{"compound": "rhombohedral Li2YbB2C", "space_group": "R3m, No. 160", "method": "ML-DFT (r2SCAN)", "Drude plasma energy ħΩ_p [eV]": 2.6}
{"compound": "orthorhombic SrN2Rh", "space_group": "Cmcm, No. 63", "method": "ML-DFT (r2SCAN)", "Drude plasma energy ħΩ_p [eV]": 2.8}
{"compound": "monoclinic La3Rh2I2", "space_group": "C2/m, No. 12", "method": "ML-r²SCAN+rVV10", "Drude plasma energy ħΩ_p [eV]": 1.8}
{"compound": "InGa", "space_group": "P4/mmm", "method": "ML-DFT (r2SCAN)", "Drude plasma energy ħΩ_p [eV]": 9.9}
{"compound": "Ca2MnIn15Au6", "space_group": "P63/mmc", "method": "ML-DFT (r2SCAN)", "Drude plasma energy ħΩ_p [eV]": 4.0}
{"compound": "Mg8PtAg2", "space_group": "C2/m", "method": "ML-DFT (r2SCAN)", "Drude plasma energy ħΩ_p [eV]": 6.2}
{"compound": "cubic Cs4Tl16PdPt3", "space_group": "Pm-3, No. 200", "method": "ML-DFT (r2SCAN)", "Drude plasma energy ħΩ_p [eV]": 2.0}
{"compound": "Sr2Mg4Au3Zn", "space_group": "P-4m2", "method": "ML-DFT (r2SCAN)", "Drude plasma energy ħΩ_p [eV]": 4.8}
{"compound": "ScNi6B4", "space_group": "I-42m", "method": "ML-DFT (r2SCAN)", "Drude plasma energy ħΩ_p [eV]": 2.8}
{"compound": "orthorhombic Ba10ZnFeCo4Ru4", "space_group": "Cmcm, No. 63", "method": "ML-DFT (r2SCAN)", "Drude plasma energy ħΩ_p [eV]": 1.4}
{"compound": "orthorhombic Sr2GeIn3", "space_group": "Fmmm, No. 69", "method": "ML-DFT (r2SCAN)", "Drude plasma energy ħΩ_p [eV]": 2.5}
{"compound": "triclinic Co2Ga13", "space_group": "P-1, No. 2", "method": "ML-DFT (r2SCAN)", "Drude plasma energy ħΩ_p [eV]": 4.1}